Estimates from a network trained on simulations (not simulated directly).

formula	space group	theory	remark	result
W (110)/MgO (110) interface	-	ML-r²SCAN+rVV10	this method failed a lab check	work of adhesion Wad (at most 2γ_metal) 2.30 J m⁻²
MnHC5O4	P21	ML-r2SCAN	-	predicted V(∂Eg^dir/∂V) 2.56 eV
Zn3NiSi3	Pnma	ML-r2SCAN	-	absolute DOS spin polarization at EF 2.1 %
Sc24ZnGa2Fe6	P63mc	ML-r2SCAN	-	ρ × λ (worst axis) 73 ×10⁻¹⁶ Ω m²